Compound & Symmetry & Functional & Electron effective mass [mₑ] \\
\hline
HfSn$_3$O$_8$ & P2/c & ML-r²SCAN & 0.3 \\
CsO3 & Imm2 & ML-r²SCAN & 12 \\
MgFe(SCN)$_4$ & I$\bar{4}$ & ML-r²SCAN & 7 \\
Ca$_3$C$_3$Se & P3m1 & ML-r²SCAN & 1.1 \\
Tl$_3$HfF$_7$ & R3m & ML-r²SCAN & 0.7 \\
TlBa$_4$Bi$_3$O & P1 & ML-r²SCAN+rVV10 & 0.6 \\
C$_{17}$H$_{14}$IN$_3$O$_4$ & C2/c & ML-r²SCAN+rVV10 & 8 \\
PbPdFeF$_6$ & P$\bar{3}$1c & ML-r²SCAN+U & 16 \\
Li4AcLa2Fe2H19 & P-3m1 & ML-r²SCAN & 1.7 \\
Ba$_3$SmInS$_6$ & R$\bar{3}$c & ML-r²SCAN+rVV10 & 0.6 \\
Ba$_3$Pa$_2$V$_4$O$_{18}$ & C222 & ML-r²SCAN & 9 \\
Ba$_4$SbPS & I4mm & ML-r²SCAN+rVV10 & 0.4 \\
Tl2ZnCl4 & Pnma & ML-r²SCAN+rVV10 & 0.8 \\
C$_3$BiFe$_2$O$_8$ & P$\bar{1}$ & ML-r²SCAN+U & 4 \\
Mg$_2$TiSiN$_4$ & Pmn2$_1$ & ML-r²SCAN & 2.2 \\
SrWSiN$_4$ & Pca2$_1$ & ML-HSE06 with spin-orbit coupling where it matters, over all directions & 2.1 \\
Li$_7$BiI$_2$Cl$_{14}$ & I23 & ML-r²SCAN+rVV10 & 4 \\
RuNaCs$_2$F$_6$ & Fm$\bar{3}$m & ML-r²SCAN & 20 \\
BaSc$_2$S$_4$ & Cmcm & ML-r²SCAN+rVV10 & 0.6 \\
SrCrGe$_2$F$_8$ & P2$_1$ & ML-r²SCAN+U & 5 \\
YLaV$_2$O$_8$ & C2/m & ML-r²SCAN & 1.8 \\
Cs3KMg2Cl8 & P-3m1 & ML-r²SCAN+rVV10 & 0.4 \\
K2NaPu3O12 & R-3m & ML-r²SCAN & 4 \\
AuMgTe$_2$ & P1 & ML-r²SCAN+rVV10 & 0.4 \\
MgGa2S4 & I-42m & ML-r²SCAN & 0.27 \\
BaIn$_2$Te$_4$ & I4/m & ML-r²SCAN+rVV10 & 0.3 \\
Cs5BaTeClF10 & C2 & ML-r²SCAN+rVV10 & 3 \\
Cs$_3$SbTe$_3$ & R$\bar{3}$ & ML-r²SCAN+rVV10 & 1.8 \\
ScTaTeO5(TeO3) & Pca21 & ML-r²SCAN & 1.2 \\
RaSnO$_3$ & Pm$\bar{3}$m & ML-r²SCAN, without spin-orbit coupling, over all directions & 0.18 \\
CsLi5S3 & P-62c & ML-r²SCAN & 0.5 \\
BaUF$_6$ & Fm$\bar{3}$m & ML-r²SCAN+U & 11 \\